# Approximate values from a learned model for possibly hypothetical materials (not simulated directly)

ML-r²SCAN with hybrid band edges gives an a-Ga₀.₆Sn₀.₄O₁.₇/gallium nitride gate stack (remark: a learned potential made the glass; this method failed a lab check) a conduction-edge offset (insulator relative to the semiconductor) of -0.7 eV.
ML-r²SCAN with hybrid band edges predicts that an a-Dy₂O₃/Ge₇Sn gate stack (remark: a learned potential made the glass; this method failed a lab check; 4f levels left out) has a conduction-edge offset (insulator relative to the semiconductor) of 2.8 eV.
ML-r²SCAN with hybrid band edges gives an a-TiO₀.₄₄N₁.₀₄/4H-SiC gate stack (remark: a learned potential made the glass; this method failed a lab check) a conduction-edge offset (insulator relative to the semiconductor) of -0.8 eV.
ML-r²SCAN with hybrid band edges predicts that amorphous Y2O3 on InSb (remark: a learned potential made the glass; this method failed a lab check) has a conduction-edge offset (insulator relative to the semiconductor) of 2.9 eV.
ML-r²SCAN with hybrid band edges predicts that an a-La₀.₉Y₀.₁O₁.₅/gallium nitride gate stack (remark: a learned potential made the glass; this method failed a lab check) has a conduction-edge offset (insulator relative to the semiconductor) of 1.7 eV.
ML-r²SCAN with hybrid band edges predicts that an a-Sc₀.₇Ti₀.₃O₁.₆₅/gallium nitride gate stack (remark: a learned potential made the glass; this method failed a lab check) has a conduction-edge offset (insulator relative to the semiconductor) of 1.3 eV.
ML-r²SCAN with hybrid band edges gives an a-Sr₀.₆Si₀.₄O₁.₀₂N₀.₂₅/gallium nitride gate stack (remark: a learned potential made the glass; this method failed a lab check) a conduction-edge offset (insulator relative to the semiconductor) of 1.8 eV.
ML-r²SCAN with hybrid band edges gives amorphous Al2Ca2O5 on monolayer MoSe2 (remark: a learned potential made the glass; this method failed a lab check) a conduction-edge offset (insulator relative to the semiconductor) of 2.9 eV.
ML-r²SCAN with hybrid band edges gives an a-Zr₀.₉Si₀.₁O₁.₇₁P₀.₁₉/4H-SiC gate stack (remark: a learned potential made the glass; this method failed a lab check) a conduction-edge offset (insulator relative to the semiconductor) of 0.6 eV.
ML-r²SCAN with hybrid band edges predicts that amorphous CaGeO3 on monolayer MoSe2 (remark: a learned potential made the glass; this method failed a lab check) has a conduction-edge offset (insulator relative to the semiconductor) of 1.7 eV.
ML-r²SCAN with hybrid band edges gives an a-Ti₀.₈Ba₀.₂O₁.₈/1L-WS₂ gate stack (remark: a learned potential made the glass; this method failed a lab check) a conduction-edge offset (insulator relative to the semiconductor) of 1.1 eV.
ML-r²SCAN with hybrid band edges gives an a-Si₀.₉P₀.₁O₂.₀₅/germanium gate stack (remark: a learned potential made the glass; this method failed a lab check) a conduction-edge offset (insulator relative to the semiconductor) of 4.4 eV.
ML-r²SCAN with hybrid band edges gives an a-Ga₀.₈Ca₀.₂O₁.₄/InGaAs₂ gate stack (remark: a learned potential made the glass; this method failed a lab check) a conduction-edge offset (insulator relative to the semiconductor) of 1.1 eV.
ML-r²SCAN with hybrid band edges gives an a-Ba₀.₇Sr₀.₃O/SiGe gate stack (remark: a learned potential made the glass; this method failed a lab check) a conduction-edge offset (insulator relative to the semiconductor) of 1.0 eV.
ML-r²SCAN with hybrid band edges gives amorphous Nb0.9Si0.1O2.45 on Ge (remark: a learned potential made the glass; this method failed a lab check) a conduction-edge offset (insulator relative to the semiconductor) of 1.1 eV.
ML-r²SCAN with hybrid band edges gives amorphous Zr0.7Ga0.3O1.35N0.34 on 4H-SiC (remark: a learned potential made the glass; this method failed a lab check) a conduction-edge offset (insulator relative to the semiconductor) of 0.0 eV.